CeSb2 (cerium diantimonide) in Pnma, (101)-oriented surface by ML-DFT (r2SCAN) → surface energy 0.69 J/m2
MgCdO2 in Cm, Li on Cd's site by ML-r2SCAN with HSE06 band edges (remark: further charges may be stable) → transition level above valence band (0/-1) 0.98 eV
Ti (titanium) in P63/mmc, dilute Sn dopant by ML-DFT (r2SCAN) → heat of solution from its element -1.10 eV
I4/mcm Ta2Ni(110) on R-3c Cr2O3(10-11), fit 2 by ML-r2SCAN+rVV10 (remark: this method failed a lab check) → work of separation 3.80 J/m²
SrTeIrF9 in I4mm by ML-DFT (r2SCAN) → predicted band gap 2.25 eV
Ca3Mg2Bi2Mo3O10 in Fdd2 by ML-r2SCAN+rVV10 → energy of formation -2.34 eV/atom
Li2VO2(CaO4) in Pna21 by ML-DFT (r2SCAN) (remark: without LO-TO splitting) → top optical phonon 1104 cm-1
melt-quenched amorphous Ti0.38Sc0.32Ta0.3Ox by ML-r2SCAN+rVV10 (remark: a learned potential made the glass) → density 5.43 g/cm³
TaPd2 on Ge(110) by ML-r2SCAN with HSE06 band edges (remark: this method failed a lab check) → electron barrier 0.57 eV
NiBe3GeN4 in P3m1 by ML-DFT (r2SCAN) → electronic permittivity by r2SCAN 6.78
VSi2 (vanadium disilicide) in Fm-3m, (111)-oriented surface by ML-DFT (r2SCAN) → adsorption energy of H by r2SCAN -0.27 eV
LaIn0.5Y0.5O3/Sr0.5Pb0.5HfO3 on SrZrO3(001) by an ML model of a dielectric-dependent hybrid+SOC (remark: this method failed a lab check) → hole barrier from the first layer into the second -0.67 eV